# Machine-learning estimates for real and hypothetical materials

| Compound | Space group | Method | Remark | Predicted absorption threshold measured from the band-gap energy [eV] |
|---|---|---|---|---|
| C10H10Br2BiN2 | Pnnm, #58 | ML-r2SCAN+rVV10 shifted to the HSE06 gap | - | 0.131 |
| indium zirconium selenide (InZrSe3) | P-3m1, #164 | ML-r2SCAN shifted to the HSE06 gap + spin-orbit coupling | - | 0.525 |
| francium potassium bromide (Fr4KBr5) | I4/m, #87 | ML-r2SCAN+rVV10 shifted to the HSE06 gap | - | 0.071 |
| Cs4K3RbSn4Te3Se9 | P1 | ML-r2SCAN+rVV10 shifted to the HSE06 gap | - | 0.110 |
| TbHAs4O12 | P21/c, #14 | ML-r2SCAN shifted to the HSE06 gap | 4f levels left out | 0.332 |
| MnH12C10S2N2 | Cmc21, #36 | ML-r2SCAN+rVV10 shifted to the HSE06 gap | - | 0.094 |
| rubidium strontium uranium oxide (Rb3Sr2UO6) | C2/m, #12 | ML-r2SCAN+rVV10 shifted to the HSE06 gap | - | 0.849 |
| WH6Hg5KO3 | C2/c, #15 | ML-r2SCAN+rVV10 shifted to the HSE06 gap | - | 0.461 |
| SrZnSi2P4 | Cc | ML-r2SCAN shifted to the HSE06 gap | - | 0.785 |
| calcium manganese vanadium oxide (CaMnV4O12) | C2, #5 | ML-r2SCAN+U shifted to the HSE06 gap | - | 0.059 |
| P15H10N4 | P-1, #2 | ML-r2SCAN+rVV10 shifted to the HSE06 gap | - | 0.170 |
| Ac6Mg3Ti5Be2O24 | R-3 | ML-r2SCAN shifted to the HSE06 gap | - | 0.147 |
| ZrHSeI | R3m, #160 | ML-r2SCAN+rVV10 shifted to the HSE06 gap | - | 0.326 |
| rubidium gadolinium bromide (Rb3GdBr6) | C2, #5 | ML-r2SCAN+rVV10 shifted to the HSE06 gap | - | 0.142 |
| N16H11OF | P1 | ML-r2SCAN+rVV10 shifted to the HSE06 gap | - | 0.068 |
| S4H8N2O | P21/c, #14 | ML-r2SCAN+rVV10 shifted to the HSE06 gap | - | 0.096 |
| DySi5B18C2 | P-1, #2 | ML-r2SCAN shifted to the HSE06 gap | 4f levels left out | 0.319 |
| EuGe2Br6 | C2/m, #12 | ML-r2SCAN+rVV10 shifted to the HSE06 gap | - | 0.211 |
| barium calcium telluride (BaCaTe2) | Fd-3m, #227 | ML-r2SCAN+rVV10 shifted to the HSE06 gap | - | 0.607 |
| CsCaCl2Br | P4/mmm, #123 | ML-r2SCAN shifted to the HSE06 gap + spin-orbit coupling | - | 0.147 |
| Si10H12Cl2O4 | P21/c, #14 | ML-r2SCAN+rVV10 shifted to the HSE06 gap | - | 0.097 |
| C26H32La2O2 | Cc, #9 | ML-r2SCAN+rVV10 shifted to the HSE06 gap | - | 0.034 |
| Cs4Ge(P2As6)2 | C2/c, #15 | ML-r2SCAN+rVV10 shifted to the HSE06 gap | - | 0.137 |
| sodium barium uranium oxide (Na2BaU2O7) | I4/mmm, #139 | ML-r2SCAN+U shifted to the HSE06 gap | - | 1.196 |